Predictions of a model fitted to DFT for known or invented materials (not first-principles results).

the HgMgTe (12.5% Hg)/ZnSTe (75% Te) heterojunction, pseudomorphic on CdTe(001) was studied in ML-HSE06+SOC (remark: this method failed a lab check), where its electron barrier from Hg₀.₁₂₅Mg₀.₈₇₅Te into ZnS₀.₂₅Te₀.₇₅ equals -0.61 eV.
Within ML-DFT (r2SCAN), RbNi(SCN)3 in P21/c is found to have a valence-band hole effective mass of 3.8 m_e.
Within ML-r2SCAN+rVV10 with HSE06 band edges, a Fe(100)/rhombohedral LaAlO₃(101̄1) Schottky contact, fit 3 (remark: this method failed a lab check) is found to have an n-type barrier height of 1.14 eV.
Within ML-DFT (r2SCAN), HfZrIr₂Sb₂ in P4̄m2 is found to have a predicted E_g of 1.22 eV.